Predictions of a model fitted to DFT (not first-principles results)

[ML-r²SCAN+rVV10 with HSE06 band edges] monolayer WS2 on VN(100) (remark: this method failed a lab check): n-type SBH = 0.30 eV
[ML-r²SCAN+rVV10 with HSE06 band edges] MoSe2 monolayer/Cu (111) (remark: this method failed a lab check): n-type SBH = 0.60 eV
[ML-r²SCAN+rVV10 with HSE06 band edges] α-In2Se3 monolayer (tetrahedral In down)/TaS2 (remark: this method failed a lab check): n-type SBH = 1.38 eV
[ML-r²SCAN+rVV10 with HSE06 band edges] WSe2 monolayer/RhTe2 (remark: this method failed a lab check): n-type SBH = 1.26 eV
[ML-r²SCAN+rVV10 with HSE06 band edges] GaTe monolayer/Rh (100) (remark: this method failed a lab check): n-type SBH = 0.90 eV
[ML-r²SCAN+rVV10 with HSE06 band edges] BiOBr monolayer/Cd (10-10) (remark: this method failed a lab check): n-type SBH = -0.39 eV
[ML-r²SCAN+rVV10 with HSE06 band edges] monolayer MoSi2N4 on Ir(110) (remark: this method failed a lab check): n-type SBH = 0.28 eV